Machine-learning estimates, not calculations

Pm-3m ThRh3(111) on R-3m As(0001); ML-r2SCAN+rVV10; work of separation 2.36 J/m2
film of HfB2(10-11) [P6/mmm] on ScPt(110) [Pm-3m]; ML-r2SCAN+rVV10; work of separation 2.93 J/m2
I41/amd YSi2(001) on P213 RuSi(110); ML-r2SCAN+rVV10 (remark: this method failed a lab check: work of separation); work of separation 2.93 J/m2
film of Cd(0001) on YOF(0001) (rhombohedral oxyfluoride type); ML-r2SCAN+rVV10 (remark: this method failed a lab check: a work of adhesion's change between two substrates); work of separation 0.38 J/m2
film of Be(0001) [P63/mmc] on Cu2WS4(001) [I-42m]; ML-r2SCAN+rVV10 (remark: this method failed a lab check: work of separation); work of separation 0.23 J/m2
film of BaCu2O2(001) [I41/amd] on LaYO3(100) [Pnma]; ML-r2SCAN+rVV10; work of separation 1.14 J/m2
film of IrGe(001) [Pnma] on VIr3(100) [Pm-3m]; ML-r2SCAN+rVV10; work of separation 4.46 J/m2
film of MgPSe3(0001) [R-3] on HfS2(0001) [P-3m1]; ML-r2SCAN+rVV10; work of separation 0.28 J/m2
film of Sr2Sn(001) [Pnma] on KErS2(10-14) [R-3m]; ML-r2SCAN+rVV10; work of separation 0.71 J/m2
film of Nb6C5(110) [C2/m] on Ge2Sb2Te5(0001) [P-3m1]; ML-r2SCAN+rVV10 (remark: this method failed a lab check: work of separation); work of separation 1.92 J/m2
film of Ta2AlC(0001) [P63/mmc] on MgGeN2(010) [Pna21]; ML-r2SCAN+rVV10 (remark: this method failed a lab check: work of separation); work of separation 3.37 J/m2
film of NdCd(110) [Pm-3m] on Ni3Sn4(001) [C2/m]; ML-r2SCAN+rVV10; work of separation 2.14 J/m2
film of Pd3Te2(010) [Cmcm] on CaGa2As2(10-14) [R-3m]; ML-r2SCAN+rVV10 (remark: this method failed a lab check: work of separation); work of separation 1.26 J/m2
film of Ti3Al(0001) [P63/mmc] on Cd(0001) [P63/mmc]; ML-r2SCAN+rVV10; work of separation 2.55 J/m2
Pm-3m LaZn(111) on Fm-3m Co2FeSi(111); ML-r2SCAN+rVV10; work of separation 3.37 J/m2
film of KYS2(10-14) [R-3m] on CsAu(110) [Pm-3m]; ML-r2SCAN+rVV10; work of separation 0.47 J/m2
film of PrPt2(111) [Fd-3m] on BaPd(010) [Cmcm]; ML-r2SCAN+rVV10; work of separation 1.77 J/m2
film of PrMg(110) [Pm-3m] on SiC(110) [F-43m]; ML-r2SCAN+rVV10 (remark: this method failed a lab check: work of separation); work of separation 3.1 J/m2
P-3m1 Co2AlSi2(11-20) on F-43m CuCl(110); ML-r2SCAN+rVV10 (remark: this method failed a lab check: work of separation); work of separation 1.11 J/m2
Ag(001) on BN(110) (zinc blende structure); ML-r2SCAN+rVV10 (remark: this method failed its lab check); work of separation 0.97 J/m2
film of TmIn3(110) [Pm-3m] on NdPO4(001) [P21/c]; ML-r2SCAN+rVV10 (remark: this method failed a lab check: work of separation); work of separation 1.33 J/m2
film of Ti(0001) on NaF(001) (rock salt type); ML-r2SCAN+rVV10 (remark: this method failed a lab check: a work of adhesion's change between two substrates); work of separation 0.62 J/m2
film of RuAl(110) [Pm-3m] on AgYTe2(101) [P-421m]; ML-r2SCAN+rVV10 (remark: this method failed a lab check: work of separation); work of separation 1.83 J/m2
Al(111) on Mo2C(111) (ζ-Fe2N structure); ML-r2SCAN+rVV10 (remark: this method has passed no lab check, and failed one on pairs that react); work of separation 3.28 J/m2
film of CaTe(100) [Fm-3m] on KBr(100) [Fm-3m]; ML-r2SCAN+rVV10; work of separation 0.55 J/m2
film of KBiS2(10-14) [R-3m] on CdSnAs2(110) [I-42d]; ML-r2SCAN+rVV10; work of separation 0.51 J/m2
P63/mmc Hf(0001) on P6322 SrTa4O11(10-12); ML-r2SCAN+rVV10 (remark: this method failed a lab check: work of separation); work of separation 2.77 J/m2
film of Sn(100) [I41/amd] on TiIr3(100) [Pm-3m]; ML-r2SCAN+rVV10; work of separation 3.69 J/m2
P-6m2 MoP(10-11) on P42/mnm V8N(110); ML-r2SCAN+rVV10; work of separation 4.72 J/m2
film of TbZn(100) [Pm-3m] on Ba2MgWO6(100) [Fm-3m]; ML-r2SCAN+rVV10 (remark: this method failed a lab check: work of separation); work of separation 2.63 J/m2
film of Ni3Sn4(100) [C2/m] on NbN(10-10) [P-6m2]; ML-r2SCAN+rVV10; work of separation 2.02 J/m2
film of HfRu(100) [Pm-3m] on SnF3(100) [Fm-3m]; ML-r2SCAN+rVV10 (remark: this method failed a lab check: work of separation); work of separation 4.04 J/m2